Task: estimate the ML-r²SCAN result for Ba2Li2Zn2O5 (space group I4/mmm).
Answer: electron effective mass 0.45 m_e